Estimates for ideal, clean interfaces

1. rhodium(100) [Fm-3m] covered by TiGa3(101) [I4/mmm]: ML-r2SCAN+rVV10 separation work 4.7 J m-2